Surrogate-model predictions for real and hypothetical materials

Pd3Zr (P6_3/mmc), palladium–zirconium anti-site defect pair, charge: 0 by ML-r²SCAN → ΔE for site exchange of a nearby atom pair 2.90 eV
CaThO3 (P21/c), Ca and Th on each other's sites, charge: 0 by ML-r²SCAN → ΔE for site exchange of a nearby atom pair 0.84 eV